Approximate values from a learned model (not simulated directly):

RbBa2IrO6 in P21/c was studied in ML-HSE06, where its estimated energy band gap equals 1.1 eV.

Ba3Sr3Ti4O14 in Pc was studied in ML-DD-RSH-CAM, where its estimated energy band gap equals 4.6 eV.

Within ML-HSE06, K2Pb2S3 in I213 is found to have an estimated energy band gap of 2.0 eV.

SrAu2O4 in Cmmm was studied in ML-HSE06, where its estimated energy band gap equals 3.0 eV.

Th3SnO8 in P2/c was studied in ML-HSE06, where its estimated energy band gap equals 5.0 eV.

Within ML-HSE06, Ca6NGe2 in P21/c is found to have an estimated energy band gap of 0.1 eV.

Within ML-HSE06, Ga4GeSiP4 in Imm2 is found to have an estimated energy band gap of 1.9 eV.

Ni6SiS2 in I-4m2 was studied in ML-HSE06, where its estimated energy band gap equals 0.0 eV.

Within ML-HSE06, Rb2TiTa12O33 in Cmmm is found to have an estimated energy band gap of 3.8 eV.

Ac2CuCo8O16 in Pbam was studied in ML-HSE06, where its estimated energy band gap equals 2.9 eV.

Within ML-HSE06, BiAlSe in P21/m is found to have an estimated energy band gap of 0.8 eV.

Within ML-G0W0 with spin-orbit coupling, Sr3Sc2Cd2Cu5Bi3S15 in P-42m is found to have an estimated energy band gap of 1.3 eV.

Ca2Sn4Se5S5 in P42nm was studied in ML-HSE06, where its estimated energy band gap equals 1.4 eV.

Within ML-HSE06, Bi6ZnTa3O18 in P1 is found to have an estimated energy band gap of 0.9 eV.

Within ML-DD-r²SCANH with spin-orbit coupling, YScS3 in P-1 is found to have an estimated energy band gap of 2.8 eV.

Fr4RaSr2CaBi4 in Pmn21 was studied in ML-HSE06, where its estimated energy band gap equals 1.0 eV.

V2WO7 in P-1 was studied in ML-HSE06, where its estimated energy band gap equals 1.8 eV.

Within an ML model of an optimally tuned hybrid with spin-orbit coupling, BaMgO2 in R-3m is found to have an estimated energy band gap of 4.3 eV.

Within ML-HSE06, Rb6Co3Cu2Ag4Cl23 in P-1 is found to have an estimated energy band gap of 1.0 eV.

Within ML-HSE06, KTmZrSe4 in P-1 (remark: 4f levels left out) is found to have an estimated energy band gap of 1.9 eV.

Sr6Nb2O11 in P1 was studied in ML-HSE06, where its estimated energy band gap equals 5.0 eV.

Within ML-HSE06, Y2TeI2 in R-3m is found to have an estimated energy band gap of 0.0 eV.

Y2FeRuAl7 in Imma was studied in ML-HSE06, where its estimated energy band gap equals 0.0 eV.

Au3PS4 in I-42m was studied in ML-G0W0 with spin-orbit coupling, where its estimated energy band gap equals 0.9 eV.

CoPtSbO6 in P-31c was studied in ML-HSE06, where its estimated energy band gap equals 0.3 eV.

TaTi2O6 in Amm2 was studied in ML-HSE06, where its estimated energy band gap equals 1.0 eV.

Ca3PBr3 in Pm-3m was studied in ML-HSE06, where its estimated energy band gap equals 2.7 eV.

CsZn(PO4)2 in P-3 was studied in ML-HSE06, where its estimated energy band gap equals 0.0 eV.

Ag2Cd3Br8 in R-3m was studied in ML-HSE06, where its estimated energy band gap equals 3.1 eV.

Within ML-HSE06, CuMg30NiO32 in P4/mmm is found to have an estimated energy band gap of 3.2 eV.

Within ML-HSE06, Cu3ZnNi4O12 in Im-3 is found to have an estimated energy band gap of 0.0 eV.